# Values estimated by a neural network (not simulated directly)

When FeCo$_{2}$B$_{4}$ [Immm, orthorhombic] is calculated with ML-r2SCAN, quasi-harmonic to first order, the direction-averaged linear expansion coefficient α$_{L}$(300 K) computed with the r2SCAN functional is 7.4 ×10⁻⁶ K⁻¹.
When Ba12Pt5P [C2/m] is calculated with ML-r2SCAN, quasi-harmonic to first order, the direction-averaged linear expansion coefficient α$_{L}$(300 K) computed with the r2SCAN functional is 15.2 ×10⁻⁶ K⁻¹.
When Cs$_{2}$SiSb$_{2}$ [Pc, monoclinic] is calculated with ML-r2SCAN+rVV10, quasi-harmonic to first order, the direction-averaged linear expansion coefficient α$_{L}$(300 K) computed with the r2SCAN functional is 25.2 ×10⁻⁶ K⁻¹.
When Mg$_{3}$AlN [Cmcm, orthorhombic] is calculated with ML-r2SCAN, quasi-harmonic to first order, the direction-averaged linear expansion coefficient α$_{L}$(300 K) computed with the r2SCAN functional is 15.3 ×10⁻⁶ K⁻¹.
We ran ML-r2SCAN+U on Mg$_{5}$Ti$_{3}$O$_{11}$ [Immm, orthorhombic] and found that its α$_{V}$/3 at 300 K is 8.8 ×10⁻⁶ K⁻¹.
We ran ML-r2SCAN, quasi-harmonic to first order on sodium lanthanum titanate [R3, rhombohedral] and found that its direction-averaged linear expansion coefficient α$_{L}$(300 K) computed with the r2SCAN functional is 10.7 ×10⁻⁶ K⁻¹.
We ran ML-r2SCAN on Lu$_{5}$Ta$_{8}$Ga$_{2}$Si$_{6}$ [P3m1, trigonal] and found that its α$_{V}$/3 at 300 K is 7.2 ×10⁻⁶ K⁻¹.
When K2Na2Sm4Nb2O13 [P-1] is calculated with ML-r2SCAN, quasi-harmonic to first order, the direction-averaged linear expansion coefficient α$_{L}$(300 K) computed with the r2SCAN functional is 12.4 ×10⁻⁶ K⁻¹.
When Ca6SnO8 [Fm-3m] is calculated with ML-r2SCAN, the α$_{V}$/3 at 300 K is 10.5 ×10⁻⁶ K⁻¹.
We ran ML-r2SCAN+rVV10, quasi-harmonic to first order on Bi$_{2}$O(SeO$_{3}$)(SeO$_{4}$) [C2/c, monoclinic] and found that its direction-averaged linear expansion coefficient α$_{L}$(300 K) computed with the r2SCAN functional is 17.3 ×10⁻⁶ K⁻¹.
We ran ML-r2SCAN, quasi-harmonic to first order on CaBe2Sb2 [I4/mcm] and found that its direction-averaged linear expansion coefficient α$_{L}$(300 K) computed with the r2SCAN functional is 15.7 ×10⁻⁶ K⁻¹.
When Ge3Se4 [I-43d] is calculated with ML-r2SCAN+rVV10, the α$_{V}$/3 at 300 K is 14.9 ×10⁻⁶ K⁻¹.
When CrHfTaO6 [P42nm] is calculated with ML-r2SCAN, quasi-harmonic to first order, the direction-averaged linear expansion coefficient α$_{L}$(300 K) computed with the r2SCAN functional is 3.7 ×10⁻⁶ K⁻¹.
When Ca9Al12Ge6C10 [R3] is calculated with ML-r2SCAN, the α$_{V}$/3 at 300 K is 8.7 ×10⁻⁶ K⁻¹.
When Sn$_{2}$MoS$_{4}$ [Pmmn, orthorhombic] is calculated with ML-r2SCAN+rVV10, the α$_{V}$/3 at 300 K is 13.5 ×10⁻⁶ K⁻¹.
We ran ML-r2SCAN+rVV10, quasi-harmonic to first order on LiAlGe$_{5}$ [C2, monoclinic] and found that its direction-averaged linear expansion coefficient α$_{L}$(300 K) computed with the r2SCAN functional is 9.3 ×10⁻⁶ K⁻¹.